Estimates, from a fitted model

# ML-estimated formation enthalpy [eV/atom]; ML-estimated shear modulus [gigapascals]
Sr₃W₄O₁₂ -2.60 82
Rb₂TeO₄ -1.64 14.5
CsIBr₂ -1.17 4.81
Pr₂Ti₂O₇ -3.62 82
Cs₂SnAu₂Cl₁₀ -1.16 5.7
YAu12 -0.18 28.8
IrF4 -1.48 16.1
Co₂Pt₃Se₈ -0.35 33.1
HfRh2 -0.74 86
Cu₂FeMnO₄ -1.41 40.7
YbO₂ -3.15 69
BrFO -0.44 9.0
GaAl3 -0.04 28.7
AlI -0.49 10.7
CsFe₃S₈O₂₁ -1.48 17.5
Rb₃SH [Pm3̄m, #221] -0.85 9.3